formula & space group & case & theory & remark & result \\
\hline
ScSn2Cu & Cmcm & - & ML-DFT (r2SCAN) & - & R at λ = 633 nm 62 % \\
HfTiRh2In2 & I4mm & - & ML-DFT (r2SCAN) & - & cohesive energy 5.1 eV/atom \\
Ti3TaCr2 & P4/mmm & - & ML-DFT (r2SCAN) & - & Fermi-level DOS including spin-orbit effects 1.2 per eV per atom \\
Ge2ON2 & C2/m & - & ML-DFT (r2SCAN) & - & conduction-band effective mass along c 0.3 m₀ \\
La5Fe2 & C2/c & neutral iron vacancy defect (VFe), Fe-rich & ML-DFT (r2SCAN) & - & change in total magnetization 1.5 Bohr magnetons \\
RbSrFeF6 & P-31m & - & ML-r2SCAN+U & - & splitting between the top valence band and the next same-spin band 0.00 eV \\
zinc metastannate & Pnma & aluminum-for-tin substitution (AlSn), in the growth that favours it most & ML-r2SCAN with HSE06 band edges & further charges may be stable & formation energy (charge -1, Fermi level at VBM) 3.1 eV \\
Zr2Ta3Mo & Immm & - & ML-DFT (r2SCAN) & - & spin polarization P at the Fermi energy -2 % \\